According to an ML model of a dielectric-dependent hybrid + spin-orbit coupling, the interface of strontium zirconate with SrSn0.75Hf0.25O3, coherently strained to (001)-oriented CaSnO3 (remark: this method failed a lab check) has a conduction-band offset (SrHf0.25Sn0.75O3 minus SrZrO3) of -0.47 eV.
According to an ML model of a dielectric-dependent hybrid + spin-orbit coupling, the interface of potassium tantalate with lead hafnate, coherently strained to (001)-oriented NaNbO3 (remark: this method failed a lab check) has a conduction-band offset (PbHfO3 minus KTaO3) of 0.23 eV.
At the ML model of a dielectric-dependent hybrid + spin-orbit coupling level, the interface of PbGe0.5Hf0.5O3 with Ba0.5Pb0.5Zr0.75Hf0.25O3, coherently strained to (001)-oriented NaTaO3 (remark: this method failed a lab check) shows a conduction-band offset (Ba0.5Pb0.5Zr0.75Hf0.25O3 minus PbHf0.5Ge0.5O3) of 0.55 eV.
At the ML model of a dielectric-dependent hybrid + spin-orbit coupling level, the interface of β-Ga1.75In0.25O3 with β-In0.5Al1.5O3, coherently strained to (001)-oriented β-AlIn0.25Ga0.75O3 (remark: this method failed a lab check) shows a conduction-band offset (β-Al1.5In0.5O3 minus β-In0.25Ga1.75O3) of 0.97 eV.
According to an ML model of a dielectric-dependent hybrid + spin-orbit coupling, the interface of β-Al1.25In0.5Ga0.25O3 with β-In0.25Al0.75GaO3, coherently strained to (001)-oriented β-Ga2O3 (remark: this method failed a lab check) has a conduction-band offset (β-Al0.75In0.25GaO3 minus β-Al1.25In0.5Ga0.25O3) of 0.00 eV.
According to an ML model of a dielectric-dependent hybrid + spin-orbit coupling, the interface of barium titanate with calcium titanate, coherently strained to (001)-oriented NaTaO3 (remark: this method failed a lab check) has a conduction-band offset (CaTiO3 minus BaTiO3) of 0.34 eV.
At the ML model of a dielectric-dependent hybrid + spin-orbit coupling level, β-Al0.25In0.25Ga1.5O3/β-Al1.5In0.5O3 on β-Ga2O3(010) (remark: this method failed a lab check) shows a conduction-band offset (β-Al1.5In0.5O3 minus β-Al0.25In0.25Ga1.5O3) of 0.82 eV.
According to an ML model of a dielectric-dependent hybrid + spin-orbit coupling, the interface of Pb0.5Ca0.5ZrO3 with Pb0.5Ca0.5SnO3, coherently strained to (001)-oriented Ba0.5Pb0.5SnO3 (remark: this method failed a lab check) has a conduction-band offset (Ca0.5Pb0.5SnO3 minus Ca0.5Pb0.5ZrO3) of -1.62 eV.
At the ML model of a dielectric-dependent hybrid + spin-orbit coupling level, the interface of β-Ga1.75Al0.25O3 with β-Al1.25In0.25Ga0.5O3, coherently strained to (010)-oriented β-Al0.25Ga1.75O3 (remark: this method failed a lab check) shows a conduction-band offset (β-Al1.25In0.25Ga0.5O3 minus β-Al0.25Ga1.75O3) of 0.49 eV.
At the ML model of a dielectric-dependent hybrid + spin-orbit coupling level, the interface of Ca0.5Sr0.5SnO3 with lead metastannate, coherently strained to (001)-oriented BaTiO3 (remark: this method failed a lab check) shows a conduction-band offset (PbSnO3 minus Sr0.5Ca0.5SnO3) of -0.27 eV.
According to an ML model of a dielectric-dependent hybrid + spin-orbit coupling, β-Al1.25In0.25Ga0.5O3/β-Al0.5In0.25Ga1.25O3 on β-AlGaO3(010) (remark: this method failed a lab check) has a conduction-band offset (β-Al0.5In0.25Ga1.25O3 minus β-Al1.25In0.25Ga0.5O3) of -0.55 eV.
According to an ML model of a dielectric-dependent hybrid + spin-orbit coupling, the interface of BiYO3 with potassium tantalate, coherently strained to (001)-oriented AgTa0.25Sb0.75O3 (remark: this method failed a lab check) has a conduction-band offset (KTaO3 minus BiYO3) of -1.05 eV.
At the ML model of a dielectric-dependent hybrid + spin-orbit coupling level, the interface of β-Ga0.5Al1.5O3 with β-Al1.25In0.25Ga0.5O3, coherently strained to (010)-oriented β-Al0.25Ga1.75O3 (remark: this method failed a lab check) shows a conduction-band offset (β-Al1.25In0.25Ga0.5O3 minus β-Al1.5Ga0.5O3) of -0.77 eV.
According to an ML model of a dielectric-dependent hybrid + spin-orbit coupling, NaSbO3/NaTaO3 on Sr0.5Pb0.5Sn0.25Ti0.75O3(001) (remark: this method failed a lab check) has a conduction-band offset (NaTaO3 minus NaSbO3) of 1.59 eV.
According to an ML model of a dielectric-dependent hybrid + spin-orbit coupling, the interface of lead metastannate with silver tantalate, coherently strained to (001)-oriented GdScO3 (remark: this method failed a lab check) has a conduction-band offset (AgTaO3 minus PbSnO3) of 0.16 eV.
According to an ML model of a dielectric-dependent hybrid + spin-orbit coupling, the interface of β-Ga1.5Al0.5O3 with β-In0.25Al0.75GaO3, coherently strained to (−201)-oriented β-Al0.25In0.25Ga1.5O3 (remark: this method failed a lab check) has a conduction-band offset (β-Al0.75In0.25GaO3 minus β-Al0.5Ga1.5O3) of 0.22 eV.
According to an ML model of a dielectric-dependent hybrid + spin-orbit coupling, the interface of β-Al0.75In0.5Ga0.75O3 with β-Ga1.75Al0.25O3, coherently strained to (−201)-oriented β-Al0.75In0.25GaO3 (remark: this method failed a lab check) has a conduction-band offset (β-Al0.25Ga1.75O3 minus β-Al0.75In0.5Ga0.75O3) of -0.06 eV.
According to an ML model of a dielectric-dependent hybrid + spin-orbit coupling, the interface of β-Al0.75In0.5Ga0.75O3 with β-AlGaO3, coherently strained to (010)-oriented β-In0.25Ga1.75O3 (remark: this method failed a lab check) has a conduction-band offset (β-AlGaO3 minus β-Al0.75In0.5Ga0.75O3) of 0.98 eV.
According to an ML model of a dielectric-dependent hybrid + spin-orbit coupling, the interface of Sr0.5Pb0.5Hf0.25Ti0.75O3 with potassium tantalate, coherently strained to (001)-oriented BaSn0.25Ti0.75O3 (remark: this method failed a lab check) has a conduction-band offset (KTaO3 minus Sr0.5Pb0.5Hf0.25Ti0.75O3) of 0.04 eV.
At the ML model of a dielectric-dependent hybrid + spin-orbit coupling level, the interface of β-Ga1.75In0.25O3 with β-AlGa0.5In0.5O3, coherently strained to (010)-oriented β-Al0.25Ga1.75O3 (remark: this method failed a lab check) shows a conduction-band offset (β-AlIn0.5Ga0.5O3 minus β-In0.25Ga1.75O3) of 0.25 eV.
According to an ML model of a dielectric-dependent hybrid + spin-orbit coupling, the interface of Sr0.5Pb0.5Ti0.75Ge0.25O3 with silver niobate, coherently strained to (001)-oriented LaScO3 (remark: this method failed a lab check) has a conduction-band offset (AgNbO3 minus Sr0.5Pb0.5Ti0.75Ge0.25O3) of -0.55 eV.
According to an ML model of a dielectric-dependent hybrid + spin-orbit coupling, the interface of β-Ga1.75In0.25O3 with β-Ga0.75Al1.25O3, coherently strained to (001)-oriented β-Ga2O3 (remark: this method failed a lab check) has a conduction-band offset (β-Al1.25Ga0.75O3 minus β-In0.25Ga1.75O3) of 1.25 eV.
At the ML model of a dielectric-dependent hybrid + spin-orbit coupling level, the interface of lanthanum scandate with barium stannate, coherently strained to (001)-oriented SrTiO3 (remark: this method failed a lab check) shows a conduction-band offset (BaSnO3 minus LaScO3) of -3.27 eV.
At the ML model of a dielectric-dependent hybrid + spin-orbit coupling level, SrHfO3/SrZr0.25Sn0.75O3 on YScO3(001) (remark: this method failed a lab check) shows a conduction-band offset (SrZr0.25Sn0.75O3 minus SrHfO3) of -0.92 eV.
According to an ML model of a dielectric-dependent hybrid + spin-orbit coupling, β-Ga2O3/β-Al1.25In0.5Ga0.25O3 on β-In2O3(−201) (remark: this method failed a lab check) has a conduction-band offset (β-Al1.25In0.5Ga0.25O3 minus β-Ga2O3) of 0.76 eV.
At the ML model of a dielectric-dependent hybrid + spin-orbit coupling level, the interface of BaGe0.5Hf0.5O3 with Pb0.5Ba0.5TiO3, coherently strained to (001)-oriented AgNbO3 (remark: this method failed a lab check) shows a conduction-band offset (Ba0.5Pb0.5TiO3 minus BaHf0.5Ge0.5O3) of -2.74 eV.
At the ML model of a dielectric-dependent hybrid + spin-orbit coupling level, the interface of sodium tantalate with KNb0.5Ta0.5O3, coherently strained to (001)-oriented YInO3 (remark: this method failed a lab check) shows a conduction-band offset (KTa0.5Nb0.5O3 minus NaTaO3) of -0.71 eV.
At the ML model of a dielectric-dependent hybrid + spin-orbit coupling level, SrHf0.5Ge0.5O3/NaNbO3 on AgTaO3(001) (remark: this method failed a lab check) shows a conduction-band offset (NaNbO3 minus SrHf0.5Ge0.5O3) of -3.31 eV.
At the ML model of a dielectric-dependent hybrid + spin-orbit coupling level, BaHf0.25Sn0.75O3/La0.5Bi0.5YO3 on BaSnO3(001) (remark: this method failed a lab check) shows a conduction-band offset (La0.5Bi0.5YO3 minus BaHf0.25Sn0.75O3) of 1.18 eV.
According to an ML model of a dielectric-dependent hybrid + spin-orbit coupling, β-AlIn0.25Ga0.75O3/β-Al1.5In0.25Ga0.25O3 on β-AlGaO3(010) (remark: this method failed a lab check) has a conduction-band offset (β-Al1.5In0.25Ga0.25O3 minus β-AlIn0.25Ga0.75O3) of 0.37 eV.
According to an ML model of a dielectric-dependent hybrid + spin-orbit coupling, the interface of LaY0.25Sc0.75O3 with Ag0.5Na0.5TaO3, coherently strained to (001)-oriented SrTiO3 (remark: this method failed a lab check) has a conduction-band offset (Na0.5Ag0.5TaO3 minus LaSc0.75Y0.25O3) of -2.52 eV.
According to an ML model of a dielectric-dependent hybrid + spin-orbit coupling, the interface of Na0.5K0.5NbO3 with BiGaO3, coherently strained to (001)-oriented LSAT (remark: this method failed a lab check) has a conduction-band offset (BiGaO3 minus K0.5Na0.5NbO3) of 1.10 eV.